Estimates, from a fitted model

For each compound: ML-estimated band gap energy [electron volts]; ML-estimated room-temperature thermal conductivity [W/(m K)]
Ba0.15Co0.85Pt3O6: 0.87, 5.3
Sr2.55Cu0.45BO: 1.06, 1.5
Sr2EuNbO6: 3.46, 2.4
LiBi₀.₈Al₀.₂S₂: 1.22, 0.79
LiNbCs₂Se₄: 2.43, 0.73
NbLu₃Se₇: 0.90, 0.8
K2SmTa2S7: 1.34, 1.0
Br₁.₉₈Cl₀.₀₂MoO₄: 2.13, 1.7
Ga₃AsP₂: 2.08, 26
Al₉O₂₆: 5.61, 12
EuLu₀.₄Y₁.₆Se₄: 1.58, 1.2
NaGdS₁.₈₄Te₀.₁₆: 3.21, 1.8
Tb6Tl2Cr2Se13: 0.91, 0.66
Na₀.₂₁K₀.₇₉AsSe₂: 1.93, 0.79
ZnTlPO₄: 4.44, 1.4
Cs2SnBr1.18Cl4.82: 4.13, 0.65
BiHgS₂Br: 1.88, 0.56
NaMg₃.₉₂Tb₀.₀₈P₃ [R3̄m]: 1.89, 3.7
SrLi₄B₁.₈₄N₀.₁₆O₆: 5.73, 2.3
BiS₀.₄₉Se₀.₅₁I [Pnma]: 1.36, 0.58
Ti₂Sr₅N₆: 2.08, 2.4
ZnW₀.₁Mo₀.₉O₄: 3.62, 2.1
Sb₃.₁La₀.₉Ti₃O₁₂: 3.04, 1.3
Zn₀.₈₈Cd₀.₁₂Cu₂SnS₄: 1.49, 3.6
Ta₂Cs₃Se₁₁: 1.63, 0.62
C₂CoN₂O₂ [C2/m]: 3.90, 4.1
CsAsS₂: 2.63, 1.0
AlK₃Sb₂: 1.21, 1.1
Li₆AsO₅Cl: 5.75, 2.8
Cu₃Pt₃Na₂SO₉: 1.29, 2.7
Cu₃ZrNaTe₄: 1.61, 1.4
AgCo₄AlS₈: 0.78, 2.8